Estimates for ideal, clean interfaces

Ti(0001) on Si3N4(10−10) (β-silicon nitride structure) by ML-estimated r²SCAN+rVV10 (remark: this method failed its lab check) -> interfacial work of separation 3.96 J/m^2
ThRh₃(110) [Pm-3m] deposited on Hf₃Al₃C₅(0001) [P6₃/mmc] by ML-estimated r²SCAN+rVV10 -> interfacial work of separation 4.49 J/m^2
P63mc KSnAs(10-10) on P63/mmc SrCuAs(10-10) by ML-estimated r²SCAN+rVV10 -> interfacial work of separation 0.84 J/m^2
LaGa₂(0001) [P6/mmm] deposited on Ir(111) [Fm-3m] by ML-estimated r²SCAN+rVV10 -> interfacial work of separation 4.04 J/m^2
Li(110)–AlF₃(10−10) interface by ML-estimated r²SCAN+rVV10 (remark: this method failed a lab check: a work of adhesion's change between two substrates) -> interfacial work of separation 1.54 J/m^2
P63/mmc ZrNi3(10-10) on P42/mnm IrO2(100) by ML-estimated r²SCAN+rVV10 -> interfacial work of separation 4.61 J/m^2
FePd(101) [P4/mmm] deposited on TiSe(10-10) [P6₃/mmc] by ML-estimated r²SCAN+rVV10 -> interfacial work of separation 1.9 J/m^2
TiSi₂(010) [Fddd] deposited on In(110) [I4/mmm] by ML-estimated r²SCAN+rVV10 -> interfacial work of separation 1.58 J/m^2
R-3m PdCoO2(0001) on P21/c As2Se3(010) by ML-estimated r²SCAN+rVV10 (remark: this method failed a lab check: work of separation) -> interfacial work of separation 2.37 J/m^2
W(110) [Im-3m] deposited on AlSb(100) [F-43m] by ML-estimated r²SCAN+rVV10 (remark: this method failed a lab check: work of separation) -> interfacial work of separation 3.03 J/m^2
Pt₃Si(10-1) [C2/m] deposited on AlP(100) [F-43m] by ML-estimated r²SCAN+rVV10 (remark: this method failed a lab check: work of separation) -> interfacial work of separation 2.23 J/m^2
Ag(001)–CdF₂(110) interface by ML-estimated r²SCAN+rVV10 (remark: this method failed a lab check: a work of adhesion's change between two substrates) -> interfacial work of separation 0.93 J/m^2
V₃B₂(100) [P4/mbm] deposited on IrO₂(110) [P4₂/mnm] by ML-estimated r²SCAN+rVV10 -> interfacial work of separation 4.45 J/m^2
Ag₂SO₄(001) [Fddd] deposited on MgMoN₂(0001) [P6₃/mmc] by ML-estimated r²SCAN+rVV10 -> interfacial work of separation 1.89 J/m^2
ScNi₂(110) [Fd-3m] deposited on ZnWO₄(010) [P2/c] by ML-estimated r²SCAN+rVV10 (remark: this method failed a lab check: work of separation) -> interfacial work of separation 2.08 J/m^2
Pm-3m MgAu(100) on Fd-3m LaPt2(110) by ML-estimated r²SCAN+rVV10 -> interfacial work of separation 2.64 J/m^2